Properties predicted by machine learning for real and hypothetical materials.

1. MnZr15O16 (No. 229): ML-DFT-r2SCAN density 6.7 g/cm³
2. K3NaZr2U2N8 (P1): ML-r2SCAN + SOC valence spin splitting coefficient α 0.116 eV Å
3. Sr3GdAs3 (No. 9): ML-r2SCAN+rVV10 estimated least direct gap 1.2 eV
4. S24H10F10Hg (R3): ML-r2SCAN + SOC valence spin splitting coefficient α 0.087 eV Å
5. ScFeRhSi2 (No. 119): ML-DFT-r2SCAN highest plasma frequency 3.6 eV
6. Zr5Mo4Mn (P4/mmm): ML-DFT-r2SCAN universal anisotropy index 1.2
7. Ce2Hf9AuC2 (No. 187): ML-DFT-r2SCAN net magnetic moment 0.00 μB/atom
8. YCrFeC2 (No. 119): ML-DFT-r2SCAN transverse sound speed 3.4 km/s
9. MoPt2Se3O10 (No. 9): ML-r2SCAN+rVV10 vibrational free energy (200 K) 54 meV/atom
10. CaScPt2V2 (No. 164): ML-DFT-r2SCAN universal anisotropy index 0.7
11. YZn2CuRh7S4 (No. 156): ML-DFT-r2SCAN reflectance (dip in reflectance) 47 %
12. C12Li11ClN4O (No. 2): ML-r2SCAN + SOC valence spin splitting coefficient α 0.000 eV Å
13. Sc2Zn3Al3 (No. 47): ML-DFT-r2SCAN interband ε2 (1 eV) 22
14. Ba3OTe2 (Pnma): ML-r2SCAN+rVV10 shifted to the HSE06 gap birefringence at long wavelengths 0.04
15. Zn2Si9As14 (No. 198): ML-DFT-r2SCAN electron polaron mass 0.7 m_e
16. LaCu2 (No. 227): ML-DFT-r2SCAN sunlight absorbed by an opaque piece 35 %
17. AuInS2 (No. 122), S interstitial: ML-DFT-HSE06 (remark: further charges may be stable) transition level below conduction band (+1/0) 0.3 eV
18. MgIrZnSi (No. 164): ML-DFT-r2SCAN reflectance (550 nm) 43 %
19. ZrSe (No. 187): ML-DFT-r2SCAN colour CIELAB (L*) 74
20. NbCuN3F15 (No. 35): ML-DFT-r2SCAN longitudinal sound speed 2.9 km/s
21. La2Co9Si (No. 71): ML-DFT-r2SCAN spin polarisation at Fermi level -55 %
22. Li2MgSnF8 (No. 82): ML-DFT-r2SCAN hole mass (along c) 17 m_e
23. Sr2NbPt4Ge3 (No. 115): ML-DFT-r2SCAN Debye temperature 218 K
24. Zr5Sc7AlCuSn6Pt4 (P-3m1): ML-DFT-r2SCAN resistivity times mean free path 38 ×10⁻¹⁶ Ω m²
25. RbY2AsTe2 (No. 164), 300 K: ML-DFT-r2SCAN lattice thermal diffusivity 2.7 mm²/s
26. Eu2MnSi2Se7 (No. 113): ML-PBEsol+U largest shear d 9 pC/N
27. Zr3Rh2Au (No. 123): ML-DFT-r2SCAN elastic constant (C33) 192 GPa
28. Sn3Ga (No. 176): ML-DFT-r2SCAN net magnetic moment 0.00 μB/atom
29. K2Si2Ni5Pt5 (No. 123): ML-DFT-r2SCAN highest plasma frequency 3.4 eV
30. Sr2ZnNi2(AsO4)4 (No. 1): ML-r2SCAN+U Young's modulus 93 GPa
31. BaSiN2 (No. 64), C-for-N substitution, defect formation energy minimized over growth conditions: ML-r2SCAN with HSE06 band edges (remark: further charges may be stable) formation energy with Fermi level at valence band top (charge +1) 1.0 eV
32. CrTa2Se6 (C2/m): ML-DFT-r2SCAN magnetisation 0.16 T